Surrogate-model predictions

Q: What does ML-estimated DFT (r2SCAN) give for C migration by the interstitial mechanism in ZrO2 [P42/nmc] (tetragonal, charge 0)?
A: The migration barrier is 1.84 eV.

Task: estimate the ML-estimated hybrid DFT (HSE06) result for the manganese–vacancy pair moving on the indium sublattice in bixbyite In₂O₃ [Ia-3] (q = -4).
Answer: migration barrier 1.86 eV

Task: estimate the ML-hybrid DFT (HSE06) result for interstitial phosphorus diffusion in wurtzite BeO [P6₃mc] (q = +3).
Answer: migration barrier 2.16 eV

Q: What does ML-estimated hybrid DFT (HSE06) give for interstitial copper diffusion in bixbyite Y₂O₃ [Ia-3] (q = +2)?
A: The migration barrier is 0.88 eV.

Q: What does ML-DFT (r2SCAN) give for Fe migration by the interstitial mechanism in TiO2 [I41/amd] (anatase, charge +4)?
A: The migration barrier is 1.01 eV.

Q: What does ML-estimated hybrid DFT (HSE06) give for interstitial cobalt diffusion in 4H-SiC [P6₃mc] (q = +3)?
A: The migration barrier is 3.32 eV.

Task: estimate the ML-predicted DFT (r2SCAN) result for interstitial iodine diffusion in α-quartz GeO₂ [P3₁21] (q = +3).
Answer: migration barrier 1.16 eV

Task: estimate the estimated DFT (r2SCAN) result for interstitial iodine diffusion in rhombohedral LiTaO₃ [R3c] (q = +1).
Answer: migration barrier 1.1 eV

Q: What does ML-estimated hybrid DFT (HSE06) give for Ge migration by the interstitial mechanism in SiO2 [P3221] (α-quartz, charge -2)?
A: The migration barrier is 0.94 eV.

Task: estimate the surrogate DFT (r2SCAN) result for interstitial calcium diffusion in rhombohedral YOF [R-3m] (q = +2).
Answer: migration barrier 1.75 eV

Task: estimate the ML-estimated DFT (r2SCAN) result for interstitial vanadium diffusion in ordered zinc-blende SiGe [F-43m] (q = -1).
Answer: migration barrier 1.2 eV

Task: estimate the surrogate hybrid DFT (HSE06) result for F migration by the interstitial mechanism in SrTiO3 [I4/mcm] (tetragonal, charge +1).
Answer: migration barrier 2.1 eV

Q: What does ML-estimated DFT (r2SCAN) give for interstitial nickel diffusion in zinc-blende InP [F-43m] (q = +1)?
A: The migration barrier is 0.52 eV.

Task: estimate the ML-estimated hybrid DFT (HSE06) result for the germanium–vacancy pair moving on the zinc sublattice in wurtzite ZnO [P6₃mc] (q = -2).
Answer: migration barrier 1.43 eV

Q: What does estimated DFT (r2SCAN) give for interstitial rhenium diffusion in diamond-cubic C [Fd-3m] (q = +2)?
A: The migration barrier is 2.61 eV.

Q: What does surrogate DFT (r2SCAN) give for interstitial tungsten diffusion in zinc-blende GaP [F-43m] (q = 0)?
A: The migration barrier is 1.38 eV.